{"formula": "Ru2GeO6", "sg": "P21, monoclinic", "xc": "ML-r2SCAN meta-GGA", "E_f [eV/atom]": -1.4}
{"formula": "IrBaS3", "sg": "Pnma, orthorhombic", "xc": "ML-r2SCAN meta-GGA", "bulk modulus [GPa]": 62}
{"formula": "amorphous 66.7SiO2–13B2O3–20.3ZrO2 (mol%)", "xc": "ML-r²SCAN+rVV10", "remark": "a learned potential made the glass", "E-modulus [GPa]": 57}
{"formula": "Zn6Y2Ba", "sg": "P6/mmm, hexagonal", "xc": "ML-r2SCAN meta-GGA", "intraband plasma frequency [eV]": 4.2}
{"formula": "RuTmP3", "sg": "Pm-3m, cubic", "xc": "ML-r2SCAN meta-GGA", "room-temperature resistivity [μΩ cm]": 48}
{"formula": "GeSiAs", "sg": "R-3m, rhombohedral", "case": "Ge vacancy (V_Ge) diffusion, ion charge: 3, path: the easiest", "xc": "ML-HSE06 on a learned potential's paths", "activation barrier for hopping [eV]": 1.0}
{"formula": "niobium in aluminum at 500 K", "xc": "ML-r2SCAN meta-GGA", "ΔG_seg (bulk → GB) [eV]": -0.4}
{"formula": "monolayer HfS2 on Au(110)", "xc": "ML-r²SCAN+rVV10", "unrelaxed W_sep [J/m^2]": 0.7}
{"formula": "amorphous Mg92Al8 oxynitride with 85% N", "xc": "ML-r²SCAN+rVV10", "remark": "a learned potential made the glass", "E-modulus [GPa]": 115}
{"formula": "Hg3Rb4Fr8F18", "sg": "Cm, monoclinic", "xc": "ML-HSE06 hybrid DFT", "predicted energy band gap [eV]": 4.4}
{"formula": "amorphous In50Mg21W16Sn13 oxide", "xc": "ML-r²SCAN+rVV10", "remark": "a learned potential made the glass", "E-modulus [GPa]": 101}
{"formula": "Rh5PtV2", "sg": "I4/mmm, tetragonal", "case": "paired Pt-on-Rh and Rh-on-Pt antisites, charge: 0", "xc": "ML-r2SCAN meta-GGA", "close anti-site pair energy [eV]": 0.1}